Surrogate-model predictions

Calculations on an antimony substitutional on germanium paired with a niobium substitutional on germanium in zinc-blende SiGe (F-43m, #216) (ordered alloy phase) with surrogate HSE06 (remark: shallow levels aren't counted) yield a (+1/+2) charge transition level above the VBM of 0.49 eV.
Calculations on an oxygen substitutional on carbon paired with an aluminum substitutional on carbon in beta-silicon carbide with estimated HSE06 (remark: shallow levels aren't counted) yield a (+2/+3) charge transition level above the VBM of 0.08 eV.
With ML-HSE06, we obtain for K on Ga's site next to interstitial vanadium (V, which isn't a vacancy) in wurtzite GaN (P63mc) (remark: shallow levels aren't counted) a (-1/0) charge transition level above the VBM of 3.02 eV.
With surrogate HSE06, we obtain for B on Al's site next to interstitial Ni in wurtzite AlN (P63mc) (remark: shallow levels aren't counted) a (+1/+2) charge transition level above the VBM of 1.44 eV.